Machine-learning estimates for known or invented materials (not simulated directly)

a-Si13.4Al9.8Y7.6Ti5.4O63.8; ML-r2SCAN (remark: a learned potential made the glass); formation energy per atom: -3.20 eV/atom